Output of a DFT surrogate for possibly hypothetical materials (not calculations).

melt-quenched amorphous Zr0.67Al0.17La0.16O1.835 was studied in ML-r2SCAN+rVV10 (remark: a learned potential made the glass), where its Young's modulus equals 127 GPa. melt-quenched amorphous Bi0.26Zr0.18Se0.56 was studied in ML-r2SCAN+rVV10 (remark: a learned potential made the glass), where its Young's modulus equals 32.3 GPa. a-Ni0.75Hf0.05Si0.05B0.15 was studied in ML-r²SCAN (remark: a learned potential made the glass; the modulus is about 15% above a fully relaxed glass's), where its Young's modulus equals 132 GPa. melt-quenched amorphous Ti0.58La0.23Zn0.19O1.695 was studied in ML-r2SCAN+rVV10 (remark: a learned potential made the glass), where its Young's modulus equals 106 GPa. Within ML-r2SCAN+rVV10, melt-quenched amorphous Na0.4Ge0.35W0.2Ga0.05O1.575 (remark: a learned potential made the glass) is found to have a Young's modulus of 42.6 GPa. Within ML-r2SCAN+rVV10, melt-quenched amorphous Ge0.76Al0.2Nb0.04O1.92 (remark: a learned potential made the glass) is found to have a Young's modulus of 54 GPa. Within ML-r2SCAN+rVV10, melt-quenched amorphous Al0.47Y0.47Zr0.06O1.53 (remark: a learned potential made the glass) is found to have a Young's modulus of 124 GPa. a-Co0.64Si0.24P0.12 was studied in ML-r²SCAN (remark: a learned potential made the glass; the modulus is about 15% above a fully relaxed glass's), where its Young's modulus equals 187 GPa. melt-quenched amorphous Ge0.25As0.34Te0.12Se0.29 was studied in ML-r2SCAN+rVV10 (remark: a learned potential made the glass), where its Young's modulus equals 23.9 GPa. amorphous Si55B19N17Y9 oxide was studied in ML-r2SCAN+rVV10 (remark: a learned potential made the glass), where its Young's modulus equals 59 GPa. amorphous C50N30S20 at 3.194 g/cm³ was studied in ML-r2SCAN+rVV10 (remark: a learned potential made the glass), where its Young's modulus equals 374 GPa. Within ML-r2SCAN+rVV10, melt-quenched amorphous Al0.44La0.33Ta0.23O1.73 (remark: a learned potential made the glass) is found to have a Young's modulus of 100 GPa. melt-quenched amorphous Ta0.4Si0.32B0.28 was studied in ML-r²SCAN (remark: a learned potential made the glass; the modulus is about 15% above a fully relaxed glass's), where its Young's modulus equals 218 GPa. amorphous Hf68Al27Na5 oxide was studied in ML-r2SCAN+rVV10 (remark: a learned potential made the glass), where its Young's modulus equals 147 GPa. melt-quenched amorphous In0.67Ga0.23Hf0.1O1.55 was studied in ML-r2SCAN+rVV10 (remark: a learned potential made the glass), where its Young's modulus equals 113 GPa. Within ML-r2SCAN+rVV10, melt-quenched amorphous La0.44Al0.41Hf0.15O1.575 (remark: a learned potential made the glass) is found to have a Young's modulus of 100 GPa. melt-quenched amorphous Si0.75Hf0.25O2 was studied in ML-r2SCAN+rVV10 (remark: a learned potential made the glass), where its Young's modulus equals 71 GPa. melt-quenched amorphous B0.6Ti0.4O1.7 was studied in ML-r2SCAN+rVV10 (remark: a learned potential made the glass), where its Young's modulus equals 63 GPa. amorphous B50Si34Ti12Al4 oxide was studied in ML-r2SCAN+rVV10 (remark: a learned potential made the glass), where its Young's modulus equals 42.7 GPa. amorphous Si72Fe28 at 2.608 g/cm³ was studied in ML-r2SCAN+rVV10 (remark: a learned potential made the glass), where its Young's modulus equals 168 GPa. amorphous Nb81Te19 oxide was studied in ML-r2SCAN+rVV10 (remark: a learned potential made the glass), where its Young's modulus equals 63 GPa. Within ML-r²SCAN, amorphous Zr49Mg29Si22 (remark: a learned potential made the glass; the modulus is about 15% above a fully relaxed glass's) is found to have a Young's modulus of 90 GPa. Within ML-r2SCAN+rVV10, melt-quenched amorphous La0.78Bi0.22O1.5 (remark: a learned potential made the glass) is found to have a Young's modulus of 65 GPa. amorphous Si36Hf31Sr17Zr16 oxide was studied in ML-r2SCAN+rVV10 (remark: a learned potential made the glass), where its Young's modulus equals 90 GPa.